Estimates for ideal, clean interfaces

estimated r2SCAN+rVV10 gives P-62m Pd2Si(0001) on I4/mmm In(001) an interface separation energy of 2.2 J m⁻².
estimated r2SCAN+rVV10 predicts that Pt(111) bonded to PtSi(210) (remark: this method has passed no lab check, and failed one on pairs that react) has a work of interfacial separation per unit area of 3.48 J m⁻².
estimated r2SCAN+rVV10 predicts that a tetragonal ZnIn2Se4(001)/hexagonal MoS2(0001) junction has an interface separation energy of 0.27 J m⁻².
estimated r2SCAN+rVV10 predicts that a cubic Na(110)/cubic PrMg(100) junction has an interface separation energy of 0.66 J m⁻².
estimated r2SCAN+rVV10 predicts that a tetragonal V8N(100)/tetragonal NbIr(110) junction has an interface separation energy of 5.58 J m⁻².
estimated r2SCAN+rVV10 predicts that Pmmn Cu3Sn(100) on Pnma IrGe(011) has an interface separation energy of 2.46 J m⁻².
estimated r2SCAN+rVV10 gives a hexagonal Hf(10-11)/rhombohedral LiRhO2(0001) junction (remark: this method failed a lab check: work of separation) an interface separation energy of 1.68 J m⁻².
estimated r2SCAN+rVV10 predicts that a cubic DyH2(110)/hexagonal SrIn2P2(0001) junction (remark: this method failed a lab check: work of separation) has an interface separation energy of 1.38 J m⁻².
estimated r2SCAN+rVV10 gives P-6m2 WN(0001) on P63/mmc Zr(0001) an interface separation energy of 5.83 J m⁻².
estimated r2SCAN+rVV10 gives a cubic TiN(100)/rhombohedral NaInS2(10-11) junction (remark: this method failed a lab check: work of separation) an interface separation energy of 0.52 J m⁻².
estimated r2SCAN+rVV10 predicts that Pnma Co2Si(100) on Cmcm Al2TiO5(011) (remark: this method failed a lab check: work of separation) has an interface separation energy of 1.43 J m⁻².
estimated r2SCAN+rVV10 predicts that a hexagonal Pd2Si(0001)/rhombohedral Y2C(0001) junction has an interface separation energy of 3.68 J m⁻².
estimated r2SCAN+rVV10 predicts that an orthorhombic Sr3SiO(010)/cubic Y2Ti2O7(100) junction has an interface separation energy of 2.32 J m⁻².
estimated r2SCAN+rVV10 predicts that a cubic ScPd3(111)/orthorhombic LaBO3(011) junction (remark: this method failed a lab check: work of separation) has an interface separation energy of 1.45 J m⁻².
estimated r2SCAN+rVV10 predicts that a cubic LiTl(110)/orthorhombic FeAl3Si2(001) junction has an interface separation energy of 1.62 J m⁻².
estimated r2SCAN+rVV10 gives a cubic YAg(111)/hexagonal BaAg5(0001) junction an interface separation energy of 2.23 J m⁻².
estimated r2SCAN+rVV10 predicts that P4/mmm CuAu(101) on C2/m Al2O3(100) (remark: this method failed a lab check: work of separation) has an interface separation energy of 0.6 J m⁻².
estimated r2SCAN+rVV10 predicts that a tetragonal NbIr(100)/trigonal La2O3(0001) junction (remark: this method failed a lab check: work of separation) has an interface separation energy of 1.81 J m⁻².
estimated r2SCAN+rVV10 predicts that a hexagonal Ru7B3(10-10)/hexagonal WSe2(0001) junction (remark: this method failed a lab check: work of separation) has an interface separation energy of 1.23 J m⁻².
estimated r2SCAN+rVV10 gives a hexagonal Cd(0001)/orthorhombic PbCl2(001) junction (remark: this method failed a lab check: work of separation) an interface separation energy of 0.35 J m⁻².
estimated r2SCAN+rVV10 predicts that a tetragonal Mo2B(001)/cubic TmMg(110) junction has an interface separation energy of 3.52 J m⁻².
estimated r2SCAN+rVV10 gives a hexagonal Mg(0001)/tetragonal FePd(101) junction an interface separation energy of 2.8 J m⁻².
estimated r2SCAN+rVV10 gives a hexagonal Ti5Si3(10-10)/cubic BaSnO3(110) junction (remark: this method failed a lab check: work of separation) an interface separation energy of 4.3 J m⁻².
estimated r2SCAN+rVV10 predicts that Cu3Au(111) bonded to TiSi-terminated Ti5Si3(0001) (remark: this method has passed no lab check, and failed one on pairs that react) has a work of interfacial separation per unit area of 2.84 J m⁻².
estimated r2SCAN+rVV10 predicts that Li(110) on Ti5Si3(10−10) (Mn5Si3 structure) (remark: this method has passed no lab check, and failed one on pairs that react) has a work of interfacial separation per unit area of 1.97 J m⁻².
estimated r2SCAN+rVV10 predicts that Pt3Sn(111) on TaC(110) (rock salt structure) (remark: this method has passed no lab check, and failed one on pairs that react) has a work of interfacial separation per unit area of 4.1 J m⁻².
estimated r2SCAN+rVV10 predicts that a cubic SrTiO3(100)/rhombohedral Ca2PI(10-14) junction has an interface separation energy of 0.96 J m⁻².
estimated r2SCAN+rVV10 predicts that P2/c InNbO4(010) on I41/a BaMoO4(001) has an interface separation energy of 0.79 J m⁻².
estimated r2SCAN+rVV10 predicts that a hexagonal BaAgSb(0001)/orthorhombic Ag2BaSnS4(100) junction has an interface separation energy of 0.65 J m⁻².
estimated r2SCAN+rVV10 predicts that a monoclinic TaSb2(20-1)/hexagonal MoC(10-10) junction has an interface separation energy of 2 J m⁻².
estimated r2SCAN+rVV10 gives an orthorhombic Ag3Sn(100)/tetragonal YPO4(100) junction (remark: this method failed a lab check: work of separation) an interface separation energy of 0.55 J m⁻².
estimated r2SCAN+rVV10 predicts that Pm-3m NbRh3(100) on I4/mmm NbPd3(001) has an interface separation energy of 6.28 J m⁻².